Machine-learning estimates, not calculations

Pd(100)/PdAs2(110) interface by ML-estimated r2SCAN+rVV10 → W_sep 3.09 J m-2
P-6m2 MoP(10-10) on Fm-3m LaH2(110) by ML-estimated r2SCAN+rVV10 → W_sep 2.25 J m-2